## C$_{4}$Fe$_{8}$F$_{2}$O$_{6}$Pb$_{2}$Se$_{2}$ (C2/c)
ML-r2SCAN+rVV10 results
conduction-band effective mass: 3.9 m_0

## Ge2Mo4NbSi (C2/m)
ML-r2SCAN results
average linear thermal expansion coefficient at 300 K: 7.4 ×10⁻⁶ K⁻¹

## amorphous SnPO$_{x}$ (Sn:P = 94:6)
ML-r2SCAN+rVV10 results
remark: a learned potential made the glass
dens.: 6.29 g/cm³

## Hf2PdCo3Zn3 (Cmcm), (011) surface
ML-r2SCAN results
work function Φ: 4.20 eV

## TiIr$_{3}$ on top of c-BN (110)
ML-r2SCAN with HSE06 band edges results
remark: this method failed a lab check
n-SBH: 3.27 eV

## amorphous Hf58Si31Al11 oxide
ML-r2SCAN results
remark: a learned potential made the glass
ε(0): 11.8

## amorphous As15Te69Se16
ML-r2SCAN+rVV10 results
remark: a learned potential made the glass
ΔE$_{f}$: 0.11 eV atom⁻¹

## amorphous Sb15Ge9Ca73Se3
ML-r2SCAN+rVV10 results
remark: a learned potential made the glass
dens.: 2.50 g/cm³

## amorphous Au63Al24Si13 oxide
ML-r2SCAN with HSE06's shift results
remark: a learned potential made the glass; this method failed a lab check
estimated Tauc gap energy E$_{T}$: 3.44 eV

## monolayer WSSe (Se side down) on NiAl(110)
ML-r2SCAN+rVV10 results
work per unit area to rigidly separate the interface: 0.45 J m⁻²

## HfAlCuS$_{4}$ (Imma)
ML-r2SCAN results
modulus of elasticity in shear: 41.4 GPa

## Nd(SO4)(OH) (P21/c)
ML-HSE06 results
remark: 4f levels left out
estimated E$_{gap}$: 7.51 eV

## Mn$_{5}$CP$_{2}$ (Pmna)
ML-r2SCAN+rVV10 results
ΔH$_{f}$: -0.36 eV atom⁻¹

## MoO$_{3}$ (100) on InGaZnO$_{4}$ (11$\bar{2}$0)
ML-r2SCAN+rVV10 results
remark: this method failed a lab check
work of interfacial separation: 0.36 J m⁻²

## PdAg$_{2}$Br$_{8}$ (C2/m)
ML-r2SCAN+rVV10 results
bulk modulus B: 17.4 GPa

## manganese(II) arsenate (P2$_{1}$/c), temperature: 300 K
ML-r2SCAN+U results
lattice thermal conductivity κ$_{l}$ in the absence of isotopic disorder: 1.45 W/mK

## AlAs$_{1-x}$Sb$_{x}$ (x = 0.75)/GaP$_{1-x}$Sb$_{x}$ (x = 0.4375) heterojunction, coherently strained to (001)-oriented GaAs
ML-HSE06+SOC results
remark: this method failed a lab check
barrier height for electrons going from AlAs$_{0.25}$Sb$_{0.75}$ to GaP$_{0.5625}$Sb$_{0.4375}$: 0.39 eV

## PdAg$_{2}$O$_{3}$(10$\bar{1}$) surface (C2/m), from the bulk band edges
ML-HSE06 results
ionization energy: 6.19 eV

## AlGa$_{6}$Te$_{10}$Ir$_{2}$Au (P6$_{3}$mc)
ML-r2SCAN+rVV10 results
mean κ$_{lat}$ at 300 K with no phonon–isotope scattering (r2SCAN phonon BTE): 2.05 W/mK

## Zr2Mn3Fe (Pmm2)
ML-r2SCAN results
Drude plasma frequency: 2.32 eV

## LiBaB3S6 (Cc), at 300 K
ML-r2SCAN results
lattice thermal conductivity κ$_{l}$ in the absence of isotopic disorder: 0.70 W/mK

## SnTlCsCl$_{6}$ (P312)
ML-r2SCAN+rVV10 results
ΔH$_{f}$: -1.49 eV atom⁻¹

## HfSn on top of 3C-SiC (001)
ML-r2SCAN with HSE06 band edges results
remark: this method failed a lab check
n-SBH: 0.28 eV

## amorphous Ga–Te (57 at.% Ga and 43 at.% Te)
ML-HSE06 results
remark: a learned potential made the glass
estimated bandgap energy with band tails omitted: 1.76 eV

## HfNiNd$_{2}$O$_{6}$(010) surface (P2$_{1}$/c)
ML-r2SCAN results
remark: 4f levels left out
ionization energy: 5.62 eV

## SnS monolayer in contact with Ir (111)
ML-r2SCAN+rVV10 results
work per unit area to rigidly separate the interface: 1.86 J m⁻²

## amorphous As–Sb–Se (58 at.% As, 17 at.% Sb and 25 at.% Se)
ML-r2SCAN+rVV10 results
remark: a learned potential made the glass
dens.: 5.01 g/cm³

## Hf$_{4}$C$_{2}$Te(02$\bar{2}$1) surface (R$\bar{3}$m)
ML-r2SCAN results
work function Φ: 3.50 eV

## HfO$_{2}$ (111) (baddeleyite type)/Cd (0001) interface
ML-r2SCAN+rVV10 results
remark: this method failed a lab check
work of separation (WoS): 0.53 J m⁻²

## C3H9Cl3GaSb (Pnma)
ML-r2SCAN+rVV10 results
ΔH$_{f}$: -0.44 eV atom⁻¹

## V$_{3}$K$_{5}$O$_{10}$ (P4$_{1}$2$_{1}$2)
ML-r2SCAN results
estimated E$_{gap}$: 3.49 eV

## amorphous MgAlO$_{x}$ (Mg:Al = 64:36)
ML-r2SCAN+rVV10 results
remark: a learned potential made the glass
dens.: 2.99 g/cm³